Estimates, from a fitted model

For each compound: ML-estimated band gap energy [eV]; ML-estimated Debye temperature θ_D [K]; ML-estimated hardness [gigapascals]
Br3 Ga1 H3 N1 (Pbca, orthorhombic) = 4.5 171 0.95
Bi2Te1.26S1.74 (R-3m, rhombohedral) = 0.29 180 0.94
Ag2 Mo1 O7 S1 = 3.1 216 2.02
PdSe2Br6 = 1.7 120 0.78
F10 Pb1 Te2 = 5.1 196 1.43
Rb0.2Na0.8VBr3 = 2.5 164 0.91
Y0.94Zr0.06PO4 = 7.8 564 8.1
As4 Na1 O14 Sb2 = 3.9 363 5.4
Ag2 Cd1 Cl2 S1 = 2.4 153 0.484
EuCo0.06Ag0.94P4O12 = 3.2 378 6.5
C2 Mg1 N2 S2 = 4.7 316 2.30
NaTi2BSe6 = 1.1 202 2.51
Sb3AgTe5HgSe = 0.44 155 0.82
Cu1 Ga1 Te3 Zn1 = 1.4 227 2.19
ZnCu2Si0.47Sn0.53S4 = 2.0 327 3.60
Ag1 Te3 Y1 Zn1 = 1.1 180 1.55
Cu0.03Ag0.97F = 2.8 190 0.80
K3Ta2GeSe11 = 1.6 158 1.33
PdS1.6Se0.4 = 0.73 233 2.83
Li1.5Cu0.5ZnSnS4 = 2.1 309 2.60
Li2CO2 = 5.0 498 2.09
CdDyCuSe2.97Te0.03 = 1.7 203 1.89
Al2 Cs1 Nb1 O6 = 4.5 427 9.3
BaLi1.7Pb0.3SnSe4 = 1.8 200 1.81
F1.2Pt0.8 = 1.6 207 3.26
Fe1 Nd2 O6 Ti1 = 0.9 442 8.6
Sr7Re3.8Mn0.2O19 = 1.6 362 5.9
Cl21 Cs7 K3 Nd3 Pb1 = 4.8 159 0.69
Cd1 S3 Sr2 = 3.1 272 2.12
NaIn0.7Ga0.3O1.88Se0.12 = 3.4 434 3.86
Ag5 Ga2 Rb3 Se7 = 1.8 162 1.22
ZnS0.79Te0.21 = 2.9 303 2.02